# Properties predicted by machine learning for materials that may not exist

Within ML-HSE06 hybrid DFT, Cs2Ag2ZrSe3S (P1) is found to have an estimated band gap of 2.86 eV. strontium gadolinium molybdenum oxide (Sr2GdMoO6) (P21/c, monoclinic) was studied in ML-HSE06 hybrid DFT, where its estimated band gap equals 1.24 eV. sodium calcium tin oxide (Na2CaSn3O8) (R-3m, rhombohedral) was studied in ML-HSE06 hybrid DFT, where its estimated band gap equals 4.11 eV. Within ML-HSE06 hybrid DFT, AgAsSe2F6 (C2/c) is found to have an estimated band gap of 3.63 eV.